Values estimated by a neural network (not first-principles results)

With an ML model of the study of adsorption in HSE06+D4 (starting from r²SCAN+rVV10's structures), we obtain for the (21-30) facet of InPdY [P-62m, hexagonal] a CO adsorption energy (HSE06+D4) of -1.55 eV.
With ML-RPBE, we obtain for the (10-11) facet of Bi3Ga3In3Y20Se3 [P-62m, hexagonal] an OH adsorption energy (RPBE) of -2.58 eV.
Calculations on the (111) surface of ScGd2GeSi4 [P2/m] with an ML model of the study of adsorption in HSE06 (starting from r²SCAN's structures) yield an adsorption energy E_ads of H at the HSE06 level of -0.37 eV.
Calculations on the (0001) facet of RePdN2 [P-6m2, hexagonal] with an ML model of the study of adsorption in HSE06+D4 (starting from r²SCAN's structures) yield an adsorption energy of hydrogen from HSE06 with the D4 dispersion correction of -1.08 eV.